Estimates for ideal, clean interfaces

surrogate r²SCAN+rVV10 predicts that PtCoO2 (0001)/Cu2O (110) (remark: this method failed a lab check: work of separation) has an ideal work of separation (W_sep) of 3.27 J m-2.
surrogate r²SCAN+rVV10 gives VNi3 (101)/ZnAl2Te4 (100) (remark: this method failed a lab check: work of separation) an ideal work of separation (W_sep) of 2.22 J m-2.
surrogate r²SCAN+rVV10 predicts that P4132 Nb3Al2C(110) on P63/mmc BaAgSb(10-10) (remark: this method failed a lab check: work of separation) has an ideal work of separation (W_sep) of 1.6 J m-2.
surrogate r²SCAN+rVV10 gives LaPt2 (110)/Mg (10-10) an ideal work of separation (W_sep) of 2.47 J m-2.
surrogate r²SCAN+rVV10 predicts that Mo2N (001)/Y2C3 (100) has an ideal work of separation (W_sep) of 2.41 J m-2.
surrogate r²SCAN+rVV10 gives YB4 (110)/TiSi2 (010) (Fddd) an ideal work of separation (W_sep) of 2.77 J m-2.
surrogate r²SCAN+rVV10 gives Rh2P (111)/NiSb (10-10) an ideal work of separation (W_sep) of 1.76 J m-2.
surrogate r²SCAN+rVV10 gives TiAl (101)/BaF2 (111) (remark: this method failed a lab check: work of separation) an ideal work of separation (W_sep) of 0.69 J m-2.
surrogate r²SCAN+rVV10 gives ZrSiS (001)/CuSbS2 (001) (remark: this method failed a lab check: work of separation) an ideal work of separation (W_sep) of 0.35 J m-2.
surrogate r²SCAN+rVV10 predicts that FeNi (101)/CuInS2 (101) (remark: this method failed a lab check: work of separation) has an ideal work of separation (W_sep) of 1.98 J m-2.
surrogate r²SCAN+rVV10 gives Ba4Sb2O (001)/Ca3Ti2O7 (100) an ideal work of separation (W_sep) of 0.72 J m-2.
surrogate r²SCAN+rVV10 gives I4/mcm Hf2Si(211) on Pnma Nb2C(100) an ideal work of separation (W_sep) of 3.68 J m-2.